These calculated values have been blurred a little, so none is exact.

For a niobium–silicon defect pair (NbHf–SiHf) in monoclinic hafnium oxide, approximate HSE06 gives the transition level above valence band (+2/+1) as about 0.36 eV.
The approximate r2SCAN+rVV10 with HSE06 band edges data give the conduction offset (film less substrate) for Fd-3m Si(111) on Pnnm OsSb2(010) as about 0.21 eV.
This section concerns Co in Ir at 500 K, whose free energy of segregation to grain boundaries in approximate r2SCAN is about -0.28 eV.
[approximate r2SCAN+rVV10 with HSE06 band edges] The valence offset (film less substrate) for the monoclinic Sc2Si2O7(010)/tetragonal MgSiAs2(110) heterojunction is about -3.5 eV.
Within approximate HSE06, the transition level above valence band (+1/0) for a fluorine–yttrium defect pair (FO–YHf) in hafnium oxide (Pca21) comes to about 0.01 eV.
The approximate r2SCAN result for the free energy of segregation to grain boundaries of Mo dissolved in Co at 400 K is about -0.63 eV.
Modelling interstitial copper (Cu_i) diffusion in ordered ferroelectric Hf0.5Zr0.5O2 (Pc, charge state +1) with approximate r2SCAN, one finds that the upper bound on the migration barrier (within the (0 1 0) plane) is about 1.42 eV.
For a film of Al3Ga on a-HfSiO4 (remark: a learned potential made the glass), approximate r2SCAN gives the unrelaxed work of separation as 1.5 J/m².
